# Properties predicted by machine learning for real and hypothetical materials (not simulated directly)

Formula & Symmetry & Method & Remark & Result \\
\hline
Ag3Li3Lu4O9 & No. 10 & ML-hybrid DFT (HSE06) & - & electronic dielectric constant 3.89 \\
monolayer SnS2 on Cd(10-10) & - & ML-r2SCAN+rVV10 with HSE06 band edges & this method failed a lab check & n-SBH 0.14 eV \\
PbTi7Si16O48 & P2 & ML-DFT (r2SCAN) & - & static dielectric constant κ 9.0 \\
LaCo2O4 & C2/c & ML-r2SCAN+U+rVV10 & - & compression modulus 146 GPa \\